- LiGe2N3 (space group Cmcm, No. 63): ML-DFT-HSE06 estimated bandgap 3.53 eV
- Co–Hf–Zr amorphous alloy (67 at.% Co, 27 at.% Hf and 6 at.% Zr): ML-DFT-r2SCAN (remark: a learned potential made the glass) mass density (ρ) 11.00 g cm⁻³
- ordered ZnSn0.5Ge0.5N2 (space group Pmn21, No. 31): ML-r2SCANh ε(0) 10.5
- a-SiO2/(W,Sr)Ox/a-HfO2 (W:Sr = 75:25 in the interlayer): ML-DFT-r2SCAN (remark: a learned potential made the glass; this method failed a lab check; the HfO2 is largely crystalline) threshold voltage shift -0.499 V
- Ga6TiY2B4C6 (space group Cmcm, No. 63): ML-DFT-r2SCAN estimated bandgap 0.00 eV
- Zr2TiCa3N6 (space group C2/m, No. 12), vacancy on the Ti sublattice (VTi), at the chemical potential limit most favorable to the defect: ML-r2SCAN with HSE06 band edges (remark: further charges may be stable) midgap formation energy 5.83 eV
- Sr4MgGe2N6 (space group Fddd), at 300 K: ML-DFT-r2SCAN κ_lat without phonon-isotope scattering 2.45 W/(m K)
- trirutile zinc tantalate, O self-interstitial (O_i): ML-r2SCAN with HSE06 band edges (remark: further charges may be stable) (0/−) level relative to the valence band maximum 2.26 eV
- H in Cu at 800 K: ML-DFT-r2SCAN grain boundary segregation free energy -0.20 eV
- AgTi2Hf (space group P4/mmm, No. 123): ML-DFT-r2SCAN estimated bandgap 0.00 eV
- magnesium gallate (space group Imma, No. 74): ML-r2SCAN+rVV10 ε(0) 9.8
- amorphous Zr61Ge39: ML-DFT-r2SCAN (remark: a learned potential made the glass) mass density (ρ) 6.55 g cm⁻³
- Cu3PSe4 (space group Pmn21), N on Se's site: ML-DFT-HSE06 (remark: further charges may be stable) (0/−) level relative to the valence band maximum 0.04 eV
- Y3O4Cl (space group Cmcm, No. 63), F at the O position (FO), at the chemical potential limit most favorable to the defect: ML-r2SCAN with HSE06 band edges (remark: further charges may be stable) midgap formation energy -1.45 eV
- a-SiO2/(Pr,Sr)Ox/a-HfO2 (Pr:Sr = 75:25 in the interlayer): ML-DFT-r2SCAN (remark: a learned potential made the glass; this method failed a lab check; the HfO2 is largely crystalline) threshold voltage shift -0.798 V
- LaLuPt (space group P4/mmm): ML-DFT-r2SCAN ħω_p 4.30 eV
- ErBiAl2O6 (space group Imm2), (130) surface, from the bulk band edges: ML-DFT-HSE06 (remark: 4f levels left out) ionisation energy 6.82 eV
- NbAg3O4 (space group P-43n, No. 218), neutral vacancy on the O sublattice (VO), at the O-rich extreme: ML-DFT-r2SCAN ΔEf 3.05 eV
- 4H-SiC–a-Sc0.7Zr0.3O1.2Si0.3 interface: ML-r2SCAN with hybrid band edges (remark: a learned potential made the glass; this method failed a lab check) conduction band offset (Sc0.7Zr0.3O1.2Si0.3 minus 4H-SiC) 0.58 eV
- GaHfSi (space group Pnma, No. 62), (210) facet: ML-DFT-r2SCAN workfunction 4.24 eV
- Ce(NH3)(SiH4)2 (space group Pnma): ML-DFT-r2SCAN estimated bandgap 0.52 eV
- Ni2Ti4C3 (space group P-3m1, No. 164), (0001) facet: ML-DFT-r2SCAN surface energy 1.33 J/m²
- Co–W–Zr–C amorphous alloy (60 at.% Co, 20 at.% W, 11 at.% Zr and 9 at.% C): ML-DFT-r2SCAN (remark: a learned potential made the glass; the modulus is about 15% above a fully relaxed glass's) Young's modulus 164 GPa
- SnEu2SrBa2O8 (space group P21, No. 4): ML-DFT-r2SCAN effective mass of electrons 22.4 m0
- C6H5FN2O4 (space group Pc): ML-r2SCAN+rVV10 hole effective mass mh* 10.1 m0
- Fe2ScO6 (space group P42/mnm): ML-DFT-r2SCAN estimated bandgap 0.00 eV
- hexagonal BaTiSi3O9 (0001) on monoclinic Nb2O5 (100): ML-r2SCAN+rVV10 with HSE06 band edges valence band offset ΔEv (positive if lower in Nb2O5) 0.25 eV
- F-43m GaP(110) on Fm-3m BaTe(100): ML-r2SCAN+rVV10 (remark: this method failed a lab check) work of separation per unit area 0.36 J/m²
- lanthanum oxyselenide (space group I4/mmm, No. 139): ML-r2SCAN+D4 estimated bandgap 3.00 eV
- RuO2 (110)/monolayer MoSi2N4: ML-r2SCAN+rVV10 ideal work of separation (unrelaxed) 0.39 J/m²
- GaBaO2 (space group C2/m, No. 12): ML-HSE06, on the structure from r2SCAN ε∞ (HSE06) 3.97
- a-SiAlON (34.9 at.% Si, 3 at.% Al, 37.2 at.% O and 24.8 at.% N): ML-DFT-r2SCAN (remark: a learned potential made the glass) formation energy per atom (ΔEf) -2.07 eV atom⁻¹